Machine-learning estimates, not calculations

Within ML-DFT-HSE06, Sc on C's site next to Si on C's site in C (Fd-3m) (remark: shallow levels aren't counted) is found to have an acceptor level (0/−1) above E$_{v}$ of 3.43 eV. The complex formed by Ga-site Ca and N in an interstitial position in monoclinic Ga$_{2}$O$_{3}$ was studied in surrogate DFT-HSE06 (remark: shallow levels aren't counted), where its double acceptor level (−1/−2) above E$_{v}$ equals 3.24 eV. The complex formed by O-site Se and Hf-site Sr in ferroelectric orthorhombic HfO$_{2}$ was studied in surrogate DFT-HSE06 (remark: shallow levels aren't counted), where its transition level (−3/−4) above E$_{v}$ equals 6 eV. The complex formed by Si-site Ag and an O interstitial in α-quartz O$_{2}$Si (P3$_{2}$21) was studied in ML-estimated DFT-HSE06 (remark: shallow levels aren't counted), where its acceptor level (0/−1) above E$_{v}$ equals 1.86 eV.